## Dy2OsPt [Fm-3m]
ML-DFT-r2SCAN results
−Re(ε)/Im(ε) at a wavelength of 633 nm: 0.63

## Ge2PdMn9 [P4/mmm]
ML-DFT-r2SCAN results
−Re(ε)/Im(ε) at a wavelength of 633 nm: 0.03

## Y2Ru3Pt [R-3m]
ML-DFT-r2SCAN results
−Re(ε)/Im(ε) at a wavelength of 633 nm: 0.36

## HfMn4Mg8 [I4/mmm]
ML-DFT-r2SCAN results
−Re(ε)/Im(ε) at a wavelength of 633 nm: 0.32

## Mn2Ga6Ag9Ir4 [P42/mnm]
ML-DFT-r2SCAN results
−Re(ε)/Im(ε) at a wavelength of 633 nm: 0.31

## Ni7Ga [Fm-3m]
ML-DFT-r2SCAN results
−Re(ε)/Im(ε) at a wavelength of 633 nm: 0.58

## BaIrPdAl2 [Pmc21]
ML-DFT-r2SCAN results
−Re(ε)/Im(ε) at a wavelength of 633 nm: 0.27

## Sr2Rh2Ga [Fdd2]
ML-DFT-r2SCAN results
−Re(ε)/Im(ε) at a wavelength of 633 nm: 0.07

## Ca2YHf3 [P4/mmm]
ML-DFT-r2SCAN results
−Re(ε)/Im(ε) at a wavelength of 633 nm: 0.32

## LuNiSr [Pnma]
ML-DFT-r2SCAN results
−Re(ε)/Im(ε) at a wavelength of 633 nm: 0.22

## Ir3CuGa3 [C2/m]
ML-DFT-r2SCAN results
−Re(ε)/Im(ε) at a wavelength of 633 nm: 0.12

## TaMo2VTe8 [P-3m1]
ML-DFT-r2SCAN results
−Re(ε)/Im(ε) at a wavelength of 633 nm: 0.00

## Co3RhSi8 [Pm-3m]
ML-DFT-r2SCAN results
−Re(ε)/Im(ε) at a wavelength of 633 nm: 0.11

## Pd7AsP2 [I4/mmm]
ML-DFT-r2SCAN results
−Re(ε)/Im(ε) at a wavelength of 633 nm: 0.21

## Sc2Au4ZnGa [R-3m]
ML-DFT-r2SCAN results
−Re(ε)/Im(ε) at a wavelength of 633 nm: 0.98

## Hf3NaAs [C2/m]
ML-DFT-r2SCAN results
−Re(ε)/Im(ε) at a wavelength of 633 nm: 0.01

## YNi4La [F-43m]
ML-DFT-r2SCAN results
−Re(ε)/Im(ε) at a wavelength of 633 nm: 0.09

## In10LaSn4 [I4/m]
ML-DFT-r2SCAN results
−Re(ε)/Im(ε) at a wavelength of 633 nm: 0.82

## LaCu2Zn4 [I4/mmm]
ML-DFT-r2SCAN results
−Re(ε)/Im(ε) at a wavelength of 633 nm: 0.13

## Ba7Au3 [P63mc]
ML-DFT-r2SCAN results
−Re(ε)/Im(ε) at a wavelength of 633 nm: 0.96

## HfPd8As2 [C2/m]
ML-DFT-r2SCAN results
−Re(ε)/Im(ε) at a wavelength of 633 nm: 0.07

## CaSr3Ag4 [P4/mmm]
ML-DFT-r2SCAN results
−Re(ε)/Im(ε) at a wavelength of 633 nm: 0.16

## HfCuAl2 [P4/mmm]
ML-DFT-r2SCAN results
−Re(ε)/Im(ε) at a wavelength of 633 nm: 0.01

## Tb5YS6 [C2/m]
ML-DFT-r2SCAN results
−Re(ε)/Im(ε) at a wavelength of 633 nm: 4.45